A fitted model's guesses for materials that may not exist (not calculations).

formula & symmetry & method & predicted band-gap energy [eV] \\
\hline
CsCu2Ni2Te8 & Cm & ML-r²SCAN+rVV10 & 0.00 \\
Ba$_5$Mg$_2$Ti$_4$In$_7$Pt$_4$ & Pn-3, no. 201 & ML-r²SCAN & 0.00 \\